Machine-learning estimates (not first-principles results):

We ran ML-r²SCAN on Ca₁₀La₂Al₂Sn₂Te₁₅ in P1̄, no. 2 and found that its magnetic moment is 0.000 μB/atom.
When thorium molybdenum carbide (Th₂Mo₂C₃) in C2/m, no. 12 is calculated with ML-r²SCAN, the magnetic moment is 0.000 μB/atom.